Y2Cu3Zn8Pd6 (R-3m), (10-11) surface by ML-DFT-r2SCAN → work function Φ 4.1 eV
HfCo<sub>4</sub>Ga<sub>2</sub>(210) (P4<sub>2</sub>/mnm) by ML-DFT-r2SCAN → work function Φ 4.4 eV
Y<sub>2</sub>GaS(010) (Cmcm) by ML-DFT-r2SCAN → work function Φ 2.8 eV
Y5Be3Ga4Ni (Pnma), (111) surface by ML-DFT-PBEsol → work function Φ 3.3 eV
Mn<sub>4</sub>Zn<sub>5</sub>Ga(103) (P4/m) by ML-DFT-r2SCAN → work function Φ 4.3 eV
PdPt3Pb4 (P63/mmc), (10-11) surface by ML-DFT-r2SCAN → work function Φ 4.2 eV
Ho<sub>6</sub>Pt<sub>5</sub>Se(131) (C2/m) by ML-r²SCAN+rVV10 → work function Φ 3.5 eV
Hf<sub>6</sub>C<sub>2</sub>O(103) (Pnnm) by ML-DFT-r2SCAN → work function Φ 3.3 eV